# Properties predicted by machine learning for possibly hypothetical materials (not simulated directly)

ZnIn2S4 (I-4), Cl on S's site by ML-HSE (remark: further charges may be stable) → (1+/0) defect level above the top of the valence band 2.4 eV
LaNiAsO6 (No. 182) by ML-r2SCAN, quasi-harmonic to first order → r²SCAN orientation-averaged coefficient of linear thermal expansion at room temperature 4 ppm/K